Rough figures, taken from calculations and perturbed at random

{"compound": "diamond cubic Si", "space_group": "Fd-3m", "system": "Bi on the Si sublattice directly beside an extra C atom between lattice sites", "method": "approximate HSE06", "remark": "at or just beyond a band edge in HSE06", "position of the +2/+1 level above the VBM [eV]": -0.14}
{"compound": "α-Al2O3", "system": "vacancy of Al next to a vacancy of O", "method": "approximate HSE06", "remark": "v_Al–v_O(+3) can rearrange into a lower defect; the host may rearrange around v_Al–v_O(+3); the host may rearrange around v_Al–v_O(+2)", "transition level above valence band (+3/+2) [eV]": 1.07}
{"compound": "monoclinic HfO2", "space_group": "P21/c", "system": "Ba_Hf-Ca_Hf pair", "method": "approximate HSE06", "remark": "the host may rearrange around Ba_Hf–Ca_Hf(+1); a lower state of Ba_Hf–Ca_Hf(+1) may be missing; the host may rearrange around Ba_Hf–Ca_Hf(0)", "transition level above valence band (+1/0) [eV]": 1.07}
{"compound": "α-quartz SiO2", "system": "nearest-neighbor pair of C on the O site and As replacing a Si atom", "method": "approximate HSE06", "remark": "As_Si–C_O can rearrange into a lower defect", "ε(0/-1) above the valence band maximum [eV]": 5.18}